Predictions of a model fitted to DFT (not first-principles results).

ML-r2SCAN+rVV10 with HSE06 band edges gives Co(0001)/YTaO4(−111) (M′-fergusonite structure) an electron Schottky barrier of 1.86 eV.

ML-r2SCAN+rVV10 gives orthorhombic silver(I) hydrosulfide (space group Ama2, #40) an electron band mass of 0.34 m₀.

ML-r2SCAN gives hexagonal tantalum monophosphide(10-12) (space group P63/mmc, #194) a specific surface energy of 1.94 J/m^2.

ML-r2SCAN+rVV10 gives trigonal RbTh2Sb3(10-11) (space group P-3m1, #164) an E_vac − E_VBM of 3.94 eV.

ML-HSE06 + SOC gives Hg0.4375Mg0.5625Te/CdS0.125Se0.25Te0.625 on CdTe(001) (remark: this method failed a lab check) a CBM of CdS0.125Se0.25Te0.625 relative to Hg0.4375Mg0.5625Te of -0.26 eV.

ML-r2SCAN+U predicts that hexagonal Cd3MnTi2O9 (space group P63mc, #186) (remark: without LO-TO splitting) has a highest Γ-point phonon frequency of 783 cm⁻¹.

ML-r2SCAN+rVV10 predicts that rhombohedral BaC3 (space group R-3m, #166) has an estimated VBM–CBM gap of 0.00 eV.

ML-r2SCAN+rVV10 predicts that fluorite-type HgF2(110) with a hexagonal Ti(0001) overlayer (remark: this method failed a lab check) has a work per unit area to separate the interface into two free surfaces of 6.06 J/m^2.

ML-HSE06+D3 gives NaAlP2S6 (space group R3) an estimated VBM–CBM gap of 3.73 eV.

ML-r2SCAN+rVV10 predicts that hexagonal Sn5H10SeSO2 (space group P-6m2, #187) has a formation energy from the elements of -0.36 eV per atom.

ML-HSE06 gives TiSn23Ge8S32 (space group Cm) an estimated VBM–CBM gap of 1.01 eV.

ML-r2SCAN gives the (001) surface of RbSrAs (space group P4/nmm) an E_vac − E_VBM of 2.27 eV.